# Output of a DFT surrogate for known or invented materials

At the ML-HSE06+SOC level, the interface of AlAsSb (Sb fraction 0.75) with GeSn (Sn fraction 0.125), coherently strained to (001)-oriented Si (remark: this method failed a lab check) shows a CBM of Ge<sub>0.875</sub>Sn<sub>0.125</sub> relative to AlAs<sub>0.25</sub>Sb<sub>0.75</sub> of 0.2 eV. According to ML-HSE06+SOC, the interface of InP with AlAs, coherently strained to (001)-oriented InP (remark: this method failed a lab check) has a CBM of AlAs relative to InP of 0.3 eV. According to ML-HSE06+SOC, the interface of ZnTe with InAlAs (In fraction 0.5625), coherently strained to (110)-oriented InP (remark: this method failed a lab check) has a CBM of In<sub>0.5625</sub>Al<sub>0.4375</sub>As relative to ZnTe of -0.9 eV. At the ML-HSE06+SOC level, the interface of AlGaN (Al fraction 0.1875) with CdZnO (Cd fraction 0.25), coherently strained to (0001)-oriented ZnO (remark: this method failed a lab check) shows a CBM of Cd<sub>0.25</sub>Zn<sub>0.75</sub>O relative to Al<sub>0.1875</sub>Ga<sub>0.8125</sub>N of -1.1 eV. At the ML-HSE06+SOC level, AlP0.0625Sb0.9375/In0.1875Al0.8125As0.1875Sb0.8125 on GaSb(001) (remark: this method failed a lab check) shows a CBM of In<sub>0.1875</sub>Al<sub>0.8125</sub>As<sub>0.1875</sub>Sb<sub>0.8125</sub> relative to AlP<sub>0.0625</sub>Sb<sub>0.9375</sub> of 0.0 eV. According to ML-HSE06+SOC, the interface of AlGaSb (Al fraction 0.375) with Hg<sub>0.0625</sub>Zn<sub>0.8125</sub>Cd<sub>0.125</sub>Te, coherently strained to (001)-oriented AlSb (remark: this method failed a lab check) has a CBM of Hg<sub>0.0625</sub>Zn<sub>0.8125</sub>Cd<sub>0.125</sub>Te relative to Al<sub>0.375</sub>Ga<sub>0.625</sub>Sb of 0.1 eV. At the ML-HSE06+SOC level, the interface of In<sub>0.25</sub>Al<sub>0.6875</sub>Ga<sub>0.0625</sub>As with In<sub>0.875</sub>Ga<sub>0.125</sub>As<sub>0.5625</sub>P<sub>0.4375</sub>, coherently strained to (110)-oriented InP (remark: this method failed a lab check) shows a CBM of In<sub>0.875</sub>Ga<sub>0.125</sub>As<sub>0.5625</sub>P<sub>0.4375</sub> relative to In<sub>0.25</sub>Al<sub>0.6875</sub>Ga<sub>0.0625</sub>As of -0.6 eV. At the ML-HSE06+SOC level, the interface of InP with In<sub>0.75</sub>Al<sub>0.25</sub>As<sub>0.5</sub>P<sub>0.5</sub>, coherently strained to (110)-oriented InP (remark: this method failed a lab check) shows a CBM of In<sub>0.75</sub>Al<sub>0.25</sub>As<sub>0.5</sub>P<sub>0.5</sub> relative to InP of 0.1 eV. At the ML-HSE06+SOC level, In0.25Ga0.75As0.6875Sb0.3125/Cd0.9375Mg0.0625S0.9375Te0.0625 on GaSb(001) (remark: this method failed a lab check) shows a CBM of Cd<sub>0.9375</sub>Mg<sub>0.0625</sub>S<sub>0.9375</sub>Te<sub>0.0625</sub> relative to In<sub>0.25</sub>Ga<sub>0.75</sub>As<sub>0.6875</sub>Sb<sub>0.3125</sub> of 0.2 eV. At the ML-HSE06+SOC level, the interface of AlGaN (Al fraction 0.5) with InAlN (In fraction 0.1875), coherently strained to (0001)-oriented GaN (remark: this method failed a lab check) shows a CBM of In<sub>0.1875</sub>Al<sub>0.8125</sub>N relative to Al<sub>0.5</sub>Ga<sub>0.5</sub>N of -0.3 eV. At the ML-HSE06+SOC level, the interface of SiGe (Ge fraction 0.5) with SiGe (Ge fraction 0.09375), coherently strained to (001)-oriented Ge (remark: this method failed a lab check) shows a CBM of Si<sub>0.90625</sub>Ge<sub>0.09375</sub> relative to Si<sub>0.5</sub>Ge<sub>0.5</sub> of -0.4 eV. At the ML-HSE06+SOC level, Al0.6875Ga0.3125P0.875Sb0.125/In0.5Ga0.5As0.875P0.125 on InP(001) (remark: this method failed a lab check) shows a CBM of In<sub>0.5</sub>Ga<sub>0.5</sub>As<sub>0.875</sub>P<sub>0.125</sub> relative to Al<sub>0.6875</sub>Ga<sub>0.3125</sub>P<sub>0.875</sub>Sb<sub>0.125</sub> of -0.3 eV.